# Approximate values from a learned model for real and hypothetical materials (not calculations)

Formula & Symmetry & Case & Method & Remark & Result \\
\hline
Pd & - & Mn in dilute solid solution & ML-DFT (r2SCAN) & - & heat of solution from its element -1.64 eV \\
monoclinic Hf2PbO5 & P21/c, monoclinic & - & ML-DFT (r2SCAN) & - & mean lattice thermal conductivity with one isotope of each element at 300 K by the Boltzmann equation in r2SCAN 2.10 W/(m K) \\
W2SiO4 & Fd-3m & (100) surface & ML-r²SCAN+U & - & ionization potential 4.90 eV \\
SrSn0.5Ti0.5O3/K0.5Na0.5NbO3 heterojunction (substrate: LaAl0.5Ga0.5O3(001)) & - & - & an ML model of a dielectric-dependent hybrid with spin–orbit coupling & this method failed a lab check & electron barrier from the first layer into the second -1.99 eV \\
orthorhombic CuRbCsTe(100) & Pmn21, orthorhombic & - & ML-DFT (r2SCAN) & - & ionization potential 2.00 eV \\
tetragonal Cr4V2La9Ge6C6 & P4/mmm, tetragonal & - & ML-hybrid DFT (HSE06) & - & estimated band gap 0.00 eV \\
orthorhombic TaYBa2Si8 & Pnn2, orthorhombic & - & ML-hybrid DFT (HSE06) & - & estimated band gap 0.00 eV \\
R3m Ga3PO7(11-20) on P-3m1 SrMg2As2(10-11) & - & - & ML-r²SCAN+rVV10 & this method failed a lab check & work of separation 1.82 J/m² \\